Rough figures, taken from calculations and perturbed at random

[approximate HSE06 hybrid DFT] 4H-silicon carbide (No. 186), carbon–silicon divacancy (VC–VSi) (remark: v_Si can rearrange into a lower defect): pair binding energy (Fermi energy at mid-gap, positive if bound) = 3.52 eV